Estimates, from a fitted model

# ML-estimated band gap [eV]; ML-estimated formation enthalpy [eV atom⁻¹]; ML-estimated thermal conductivity [W/(m K)]; ML-estimated CTE [10⁻⁶/K]
Mg₂SiS₄ is 4.27, -1.37, 2.45, 11.8
cesium vanadium tungsten oxide (Cs₃VW₃O₁₃) is 2.69, -2.35, 1.09, 15.8
cerium samarium oxide (Ce₀.₃₆Sm₀.₆₄O₁.₈₅) is 3.06, -3.75, 4.57, 9.9
CH₅N₂PbS₃ is 2.59, -0.19, 0.94, 24.8
ClY₁₅O₂₄ is 5.54, -3.83, 6.6, 9.4
Sm₄Gd₂Mn₂S₂O₉ is 2.35, -3.23, 1.94, 9.8
barium mercury gallium selenide (BaHgGaSe₃) is 2.15, -1.15, 0.492, 14.3
CeAsTe is 0.51, -1.40, 1.46, 14.7
K₈Nd₂As₄Pd₃S₂₀ is 1.81, -0.98, 0.91, 24.9
Zn₀.₁Ga₀.₉₅Sb₀.₉Te₀.₀₅ is 0.76, -0.22, 8.0, 7.2
cesium potassium chromium oxide (CsKCrO₄) is 2.87, -2.11, 1.33, 32.7
orthorhombic potassium cesium zinc telluride (K₁.₉₆Cs₀.₀₄ZnTe₂) (Ibam, #72) is 3.00, -1.01, 0.98, 28.0
Ba(ScTe₂)₂ is 0.99, -1.60, 1.13, 14.9
EuLiP₀.₈As₀.₂Se₄ is 1.79, -1.10, 1.11, 17.8
Be₀.₀₆Ca₀.₉₄MgZnN₂ is 2.59, -0.78, 4.43, 11.1
monoclinic AsBr₂Nd₃Se₅ (Cc, #9) is 1.81, -1.66, 0.64, 15.7
PdSn₀.₈₄Ge₀.₁₆Se₃ is 1.29, -0.40, 2.08, 11.5
BaSi(BO₃)₂ is 7.25, -3.08, 3.51, 11.1
CaV0.8W0.2O3 is 1.01, -2.94, 2.20, 12.2
LiAgIn2GeS5.76Se0.24 is 2.58, -0.71, 1.02, 8.8
Cs₂Sn(BrO₃)₆ is 4.58, -0.45, 1.04, 38.5
molybdenum tungsten telluride (Mo₀.₈₄W₀.₁₆Te₂) is 0.78, -0.28, 12.2, 8.8
NaH₂AsS₄ is 3.00, -0.41, 1.47, 26.4
CsAg2TeO6 is 1.65, -0.87, 1.61, 16.8
TeS₃ is 1.99, 0.00, 1.60, 27.1
trigonal K₃Sb₂Br₉ (P3̄m1, #164) is 2.48, -1.24, 0.419, 33.6
Na₀.₀₇K₀.₉₃AsSe₂ is 1.87, -0.66, 0.83, 31.1
K₂CaSi₂Ge₃S₁₂ is 3.15, -1.01, 0.94, 16.0
Ga0.92In0.08Se is 1.99, -0.81, 7.4, 9.6
rhombohedral titanium cobalt copper oxide (TiCo₀.₄Cu₀.₆O₃) (R3̄, #148) is 2.16, -2.41, 3.07, 9.3
Nb1.1Ta9.9Cu5O30 is 2.45, -2.62, 2.85, 4.6
scandium zirconium hafnium oxide (Sc₂Zr₁.₈₅Hf₀.₁₅O₇) is 4.76, -3.81, 2.15, 8.6